Surrogate-model predictions

{"compound": "P21/c La2SiO5(100) on Ama2 Sr2SnS4(010)", "method": "ML-r2SCAN+rVV10", "work of separation [J/m²]": 0.89}